Estimated by a model fitted to DFT

compound, case, method, remark, E(0/-2) − E_VBM [eV]
ferroelectric orthorhombic HfO2, "nearest-neighbor pair of an extra, interstitial potassium atom and substitutional lutetium on the hafnium sublattice", ML-estimated HSE06, shallow levels aren't counted, 5.76